Provenance: each value below was estimated by a machine-learned model emulating the named method, and none was calculated or measured. Some random noise has been added.

The work of separation that estimated r2SCAN+rVV10 assigns to K(110) on calcium hexaboride-type LaB6(111) with Mn at an areal density of 4.0 nm^-2 trapped beneath the film (remark: this method has passed no lab check, and failed one on pairs that react) is about 0.9 J/m2.
For an extra Ag atom between lattice sites in the interfacial region of Hf5Ge3 (Mn5Si3 type)/Si(111) (remark: an idealized interface), the interfacial segregation energy at the estimated r2SCAN level of theory is -2.12 eV.
For the nearest-neighbour configuration of P at a site normally held by O and the C interstitial in HfSiO4 (remark: all defects neutral), estimated HSE06 gives the pair binding energy as 3.61 eV.
For one F atom in an interstitial position directly beside interstitial Cl in zinc-blende InP (remark: all defects neutral), the estimated HSE06 pair binding energy is about 1.2 eV.
The table lists the estimated r2SCAN+rVV10 separation energy per unit area (after relaxation, impurity kept on the side that minimizes the energy) for the Pb(111)/Hf-ended HfB2(0001) (aluminium diboride structure) junction incorporating an amount of N equivalent to 1.29 ML (remark: this method has passed no lab check, and failed one on pairs that react) as 1.29 J/m2.
Estimated r2SCAN | the W_i defect at the interface of Si(001) with an overlayer of Yb (remark: an idealized interface) | best-site segregation energy | about -0.9 eV
This section concerns the vanadium interstitial at an interface site in the YPt2/Si(110) stack (remark: an idealized interface), whose best-site segregation energy in estimated r2SCAN is -2.1 eV.
At the estimated r2SCAN level, the minimum segregation energy (interface minus semiconductor interior, at the most favourable site) for the Ru interstitial at the Si(001) face beneath a layer of YPt2 (remark: an idealized interface) is -2.50 eV.
The estimated r2SCAN prediction for the separation energy per unit area (after relaxation, impurity kept on the side that minimizes the energy) of the Al(001)/Ga2O3(010) (β-gallia structure) stack with Cl at an areal density of 8.0 nm^-2 between the layers (remark: not checked against measurements) is 0.98 J/m2.
Evaluating the segregation energy (best interface site versus semiconductor bulk, negative values favour pile-up) for N occupying one Si site at the interface of Si(001) with an overlayer of BeAu (remark: an idealized interface) with estimated r2SCAN gives about -1.79 eV.
